Estimated by a model fitted to DFT

ML-predicted r2SCAN+rVV10 run on P63/mmc Ti2GaN(0001) on Pm-3m Cu3Au(110) finished: W_sep = 4.07 J/m2
ML-predicted r2SCAN+rVV10 run on film of silver(111) on titanium dioxide (110) (brookite type) (remark: this method failed a lab check: a work of adhesion's change between two substrates) finished: W_sep = 0.71 J/m2
ML-predicted r2SCAN+rVV10 run on film of magnesium(0001) on rhombohedral trifluoride-structured aluminum fluoride (01−12) (remark: this method failed a lab check: a work of adhesion's change between two substrates) finished: W_sep = 0.49 J/m2
ML-predicted r2SCAN+rVV10 run on cubic SrTl(110) covered by fluorite-type nickel disilicide (111) finished: W_sep = 1.85 J/m2
ML-predicted r2SCAN+rVV10 run on R-3m CuGaO2(01-12) on Fd-3m ZnRh2O4(100) finished: W_sep = 1.42 J/m2
ML-predicted r2SCAN+rVV10 run on L10 NbIr(101) covered by C40 niobium digermanide (10-10) finished: W_sep = 3.55 J/m2
ML-predicted r2SCAN+rVV10 run on fcc aluminum(110) covered by bcc sodium(110) finished: W_sep = 0.91 J/m2
ML-predicted r2SCAN+rVV10 run on film of antimony(0001) on rhombohedral perovskite-structured lanthanum aluminate (10−14) (remark: this method failed a lab check: a work of adhesion's change between two substrates) finished: W_sep = 0.4 J/m2
ML-predicted r2SCAN+rVV10 run on P63/mmc Zr2InN(10-10) on Fd-3m Si(111) (remark: this method failed a lab check: work of separation) finished: W_sep = 2.23 J/m2
ML-predicted r2SCAN+rVV10 run on antifluorite dirhodium phosphide (100) covered by monoclinic Sr2Ru3O10(10-1) finished: W_sep = 2.86 J/m2
ML-predicted r2SCAN+rVV10 run on I4/mcm Co2B(101) on R-3m SrNiF6(10-10) (remark: this method failed a lab check: work of separation) finished: W_sep = 1.59 J/m2
ML-predicted r2SCAN+rVV10 run on film of tin(100) on V-terminated A15-structured trivanadium silicide (001) (remark: this method has passed no lab check, and failed one on pairs that react) finished: W_sep = 2.66 J/m2
ML-predicted r2SCAN+rVV10 run on B27-TiB(210) covered by fcc nickel(100) finished: W_sep = 4.86 J/m2
ML-predicted r2SCAN+rVV10 run on film of nickel monoaluminide (110) on gallium oxide (100) (β-gallia type) (remark: this method failed a lab check: a work of adhesion's change between two substrates) finished: W_sep = 0.97 J/m2
ML-predicted r2SCAN+rVV10 run on α-SeO2(100) covered by cubic SrHg(111) (remark: this method failed a lab check: work of separation) finished: W_sep = 2.17 J/m2
ML-predicted r2SCAN+rVV10 run on tetragonal iron platinum (001) covered by MAX-phase V2GaC(0001) finished: W_sep = 5.58 J/m2